- amorphous Ge29S40Se31: ML-r2SCAN+rVV10 (remark: a learned potential made the glass) formation energy relative to the pure elements -0.21 eV/atom